| Compound | Symmetry | System | Functional | Migration barrier [eV] |
|---|---|---|---|---|
| PtP<sub>7</sub> | Fm-3m | phosphorus diffusion via vacancies, path: the easiest | ML-r²SCAN on a learned potential's paths | 0.76 |
| Li2NbVS4 | P-6m2 | Li migration by the vacancy mechanism, charge: 1, path: the easiest | ML-r²SCAN+rVV10 on a learned potential's paths | 0.75 |
| TiEr<sub>2</sub>Te<sub>9</sub>As<sub>6</sub>S<sub>29</sub> | P6<sub>3</sub>/m | tellurium diffusion via vacancies, ion charge: 2, path: the easiest | ML-r²SCAN+rVV10 on a learned potential's paths | 1.13 |
| β-rhodium sesquioxide | - | oxygen diffusion via vacancies, ion charge: 2, path: the easiest | ML-r²SCAN on a learned potential's paths | 1.93 |